{"compound": "Ta84O16 glass (ρ = 2.358 g/cm³)", "method": "ML-r²SCAN+rVV10", "remark": "a learned potential made the glass", "Young's modulus [GPa]": 178}
{"compound": "ZrO2-Nb2O5-Ta2O5-HfO2 glass (10.3 mol% HfO2, 9.2 mol% Nb2O5 and 5.7 mol% Ta2O5, balance ZrO2)", "method": "ML-r²SCAN+rVV10", "remark": "a learned potential made the glass", "Young's modulus [GPa]": 127}
{"compound": "Al2O3-doped HfO2 glass (15.6 mol% Al2O3)", "method": "ML-r²SCAN+rVV10", "remark": "a learned potential made the glass", "Young's modulus [GPa]": 155}
{"compound": "Ga0.71Zr0.29O0.51N0.76 glass", "method": "ML-r²SCAN+rVV10", "remark": "a learned potential made the glass", "Young's modulus [GPa]": 136}
{"compound": "Se96P4 glass", "method": "ML-r²SCAN+rVV10", "remark": "a learned potential made the glass", "Young's modulus [GPa]": 11.5}
{"compound": "W65C35 glass (ρ = 2.486 g/cm³)", "method": "ML-r²SCAN+rVV10", "remark": "a learned potential made the glass", "Young's modulus [GPa]": 325}
{"compound": "SiO2-Y2O3-HfO2 glass (30.7 mol% HfO2 and 22.7 mol% Y2O3, balance SiO2)", "method": "ML-r²SCAN+rVV10", "remark": "a learned potential made the glass", "Young's modulus [GPa]": 103}
{"compound": "La2O3-SiO2-Nb2O5 glass (26.1 mol% SiO2 and 7.8 mol% Nb2O5, balance La2O3)", "method": "ML-r²SCAN+rVV10", "remark": "a learned potential made the glass", "Young's modulus [GPa]": 80}
{"compound": "amorphous Bi56Se44 oxide", "method": "ML-r²SCAN+rVV10", "remark": "a learned potential made the glass", "Young's modulus [GPa]": 40.5}
{"compound": "amorphous Si56Mg44 oxynitride with 64% N", "method": "ML-r²SCAN+rVV10", "remark": "a learned potential made the glass", "Young's modulus [GPa]": 168}
{"compound": "amorphous Ge34P11Se55", "method": "ML-r²SCAN+rVV10", "remark": "a learned potential made the glass", "Young's modulus [GPa]": 22.4}
{"compound": "Al2O3-SrO-K2O glass (40.3 mol% Al2O3 and 9 mol% K2O, balance SrO)", "method": "ML-r²SCAN+rVV10", "remark": "a learned potential made the glass", "Young's modulus [GPa]": 71}